Surrogate-model predictions

estimated r2SCAN+rVV10 gives monoclinic Pd7Se2 (001) on a zinc-blende ZnTe (100) substrate (remark: this method failed a lab check: work of separation) an ideal work of separation (W_sep) of 1.23 J m-2.
estimated r2SCAN+rVV10 gives α-BaCu2S2 (100) on a 4H SiC (10-10) substrate an ideal work of separation (W_sep) of 2.51 J m-2.